These calculated values have been blurred a little, so none is exact.

Approximate r2SCAN meta-GGA | interstitial phosphorus (P(i)) diffusion in α-quartz silica (1+ charge state) (remark: The lowest form's or the saddle's largest moves, in the smaller cell and then in HSE06, add up to over 0.8 Å, so HSE06's value is less sure) | 3D migration energy Em (upper bound) | about 1.13 eV
Question: For Ru migration by the interstitial mechanism in GaN (P63mc, wurtzite, charge +2) (remark: At the highest saddle the closed shell isn't the lowest electronic state; If the spin changes on the way, to 2 unpaired electrons, the barrier in r2SCAN could be as low as 2.25 eV; If the spin changes on the way, to 2 unpaired electrons, the barrier in HSE06 could be as low as 2.46 eV), what is the 3D migration energy Em (upper bound) in approximate r2SCAN meta-GGA? Answer: about 2.85 eV.
Checked the approximate r2SCAN meta-GGA 3D migration energy Em (upper bound) for Va(Ga)-mediated Mg(Ga) diffusion in β-gallium oxide (4- charge state) (remark: The guest and the vacancy have formal charges of one sign, so they may repel, and be kept together only by the definition) and got 2.8 eV.
We report the approximate r2SCAN meta-GGA 3D migration energy Em (upper bound) for interstitial sulfur (S(i)) diffusion in rutile germanium dioxide (2+ charge state) as 2.0 eV.
The approximate r2SCAN meta-GGA result for the 3D migration energy Em (upper bound) of Va(Hf)-mediated Sn(Hf) diffusion in polar orthorhombic hafnium oxide (4- charge state) (remark: The r2SCAN search in the smaller supercell gave a path whose top lies 0.5 eV above this path's highest saddle in that same cell; The r2SCAN search in 96 sites also met a path whose top is at only about 2.2 eV) is about 4.00 eV.
In the approximate r2SCAN meta-GGA description of Va(O)-mediated F(O) diffusion in β-gallium oxide (3+ charge state) (remark: The guest and the vacancy have formal charges of one sign, so they may repel, and be kept together only by the definition), the upper-bound migration barrier for 2D percolation within the (1 0 0) plane is 1.62 eV.
Next is interstitial phosphorus (P(i)) diffusion in ordered ferroelectric HZO (1- charge state), where approximate r2SCAN meta-GGA puts the 3D migration energy Em (upper bound) at 1.84 eV.
Applied to Si migration by the interstitial mechanism in Ga2O3 (C2/m, β-phase, charge +4) (remark: In r2SCAN a form with the displaced host atom further from the guest, or the host further rearranged, lies up to 0.2 eV below the lowest compact form), approximate r2SCAN meta-GGA gives the upper-bound migration barrier for 2D percolation within the (1 0 0) plane as about 2.57 eV.
What does approximate r2SCAN meta-GGA give for the 3D migration energy Em (upper bound) of interstitial copper (Cu(i)) diffusion in ordered ferroelectric HZO (2+ charge state, unpaired electrons: 1)? about 3.2 eV.
For the 3D migration energy Em (upper bound) of N migration by the interstitial mechanism in GeO2 (P3121, α-quartz, charge +3), approximate r2SCAN meta-GGA yields about 1.9 eV.
Modelling Va(La)-mediated Ca(La) diffusion in hexagonal lanthanum oxide (4- charge state) (remark: The guest and the vacancy have formal charges of one sign, so they may repel, and be kept together only by the definition) with approximate r2SCAN meta-GGA, one finds that the 3D migration energy Em (upper bound) is about 1.62 eV.
Our approximate r2SCAN meta-GGA estimate of the 3D migration energy Em (upper bound) for interstitial indium (In(i)) diffusion in wurtzite aluminum nitride (3+ charge state) (remark: r2SCAN's barrier changed by +0.38 eV from the smaller supercell to the larger, so it may not be converged in the cell's size; In r2SCAN a form with the displaced host atom further from the guest, or the host further rearranged, lies up to 0.3 eV below the lowest compact form) is about 2.04 eV.
Approximate r2SCAN meta-GGA 3D migration energy Em (upper bound) for interstitial aluminum (Al(i)) diffusion in β-gallium oxide (3+ charge state): 1.3 eV.
Our approximate r2SCAN meta-GGA estimate of the upper-bound migration barrier for 2D percolation within the (0 1 0) plane for Va(Hf)-mediated W(Hf) diffusion in polar orthorhombic hafnium oxide (2- charge state) is 3.1 eV.
